# ML estimates for possibly hypothetical materials (not calculations)

Calculations on orthorhombic Co3ErSi2 (Imma, no. 74) with ML-r2SCAN meta-GGA yield a Drude plasma frequency of 2.56 eV.